README: all listed values are machine-learned estimates of what the stated method would give and should not be cited as calculations or measurements. Some random noise has been added.

Question: For Br on Si's site next to interstitial O in diamond cubic Si (Fd-3m), what is the association energy for neutral pair from neutral constituents (> 0 is attractive) in ML-predicted HSE06? Answer: about 1.1 eV.
Within the ML-predicted HSE06 approximation, the capture energy (drop in energy on adding one neutral interstitial to the neutral cluster) for the Ti_i defect held at the Ge2V cluster in diamond cubic Si (Fd-3m) takes the value 3.5 eV.
Going by ML-predicted HSE06, the pairing energy (isolated defects minus complex) for neutral defects for Al on Ge's site next to Mn on Ge's site in zinc-blende SiGe (F-43m, an ordered alloy) should be 0.64 eV.
We consider Ag at an interstitial site held at a vacant site bordered by three Ge in substitutional positions in diamond cubic silicon (Fd-3m, No. 227) (remark: all defects neutral), for which the ML-predicted HSE06 stepwise interstitial binding energy is 4.0 eV.
The stepwise interstitial binding energy obtained with ML-predicted HSE06 for the complex formed when the Al_i defect joins a monovacancy with two Se substituted in its first shell in diamond cubic Si (Fd-3m) (remark: all defects neutral) is 4.06 eV.
Our ML-predicted HSE06 estimate of the overall binding energy for a vacancy whose nearest neighbours include one P and two C in Ge (remark: all defects neutral) is 1.5 eV.
With exchange and correlation described by ML-predicted HSE06, the binding energy for neutral pair from neutral constituents (> 0 is attractive) for Cr on Ge's site next to interstitial Ni in diamond-cubic Ge (Fd-3m) is 1.6 eV.
When a vacancy of Ge next to interstitial Au in zinc-blende SiGe (F-43m, an ordered alloy) is treated with ML-predicted HSE06, the binding energy for neutral defects (energy cost of separating the pair) is 3.61 eV.
We consider Cr on Si's site next to interstitial vanadium in diamond cubic Si (Fd-3m), for which the ML-predicted HSE06 binding energy of the complex (energy released on pairing) for neutral pair from neutral constituents is 3.0 eV.
Property: complex binding energy for neutral defects (energy cost of separating the pair); system: a complex of Cu replacing Si and Nb replacing Si in zincblende Si0.5Ge0.5 (long-range-ordered alloy); ML-predicted HSE06 value: 1.18 eV.
ML-predicted HSE06 binding energy of the complex (positive = bound) for neutral pair from neutral constituents for a defect pair of copper on a lattice site and fluorine on a lattice site in diamond cubic Si: about 2.2 eV.
As for the S–Sb complex (S_i–Sb_Si) in silicon-I, the E_b (neutral pair from neutral constituents, energy released on pairing) with ML-predicted HSE06 comes out at 0.8 eV.
In the ML-predicted HSE06 description of a single vanadium interstitial added to a vacant site bordered by three In in substitutional positions in diamond-cubic Ge, the incremental binding energy (separate cluster and interstitial minus the combined complex, all neutral) is 2.5 eV.
For reference, the ML-predicted HSE06 E_b for neutral defects (energy released on pairing) for the Ag-O pair (Ag_Ge–O_Ge) in diamond-cubic germanium is about 2.0 eV.
